Estimated by a model fitted to DFT

formula & method & remark & W$_{sep}$ [J m⁻²] \\
\hline
Ag$_2$O(110)/MgV$_2$O$_6$(001) interface & ML-predicted r2SCAN+rVV10 & - & 0.87 \\
Pm-3m BaNbO3(100) on P6/mmm NbAu2(10-10) & ML-predicted r2SCAN+rVV10 & - & 3.26 \\
Cu$_3$NbS$_4$(110)/OsSb$_2$(110) interface & ML-predicted r2SCAN+rVV10 & - & 0.91 \\
V$_2$C(111)/P(010) interface & ML-predicted r2SCAN+rVV10 & this method failed a lab check: work of separation & 3.06 \\
ZnSiN$_2$(010)/MnS(100) interface & ML-predicted r2SCAN+rVV10 & - & 1.93 \\
P42/mcm AgTaF6(001) on R-3m MgCN2(01-12) & ML-predicted r2SCAN+rVV10 & - & 0.66 \\
tetragonal MoO$_2$(101)/K$_3$P(10$\bar{1}$0) interface & ML-predicted r2SCAN+rVV10 & this method failed a lab check: work of separation & 1.04 \\
Ti$_5$Te$_4$(110)/VB$_2$(10$\bar{1}$2) interface & ML-predicted r2SCAN+rVV10 & - & 1.9 \\
YB$_4$(100)/ScTaO$_4$(010) interface & ML-predicted r2SCAN+rVV10 & this method failed a lab check: work of separation & 1.3 \\
rutile-structured TiO$_2$(110) covered by Tl(0001) & ML-predicted r2SCAN+rVV10 & this method failed a lab check: a work of adhesion's change between two substrates & 0.83 \\
Ir(001) on Y2Si2O7(110) (thortveitite structure) & ML-predicted r2SCAN+rVV10 & this method failed a lab check: a work of adhesion's change between two substrates & 1.43 \\
BaO-terminated BaZrO$_3$(001) covered by Fe(110) & ML-predicted r2SCAN+rVV10 & this method failed a lab check: a work of adhesion's change between two substrates & 1.16 \\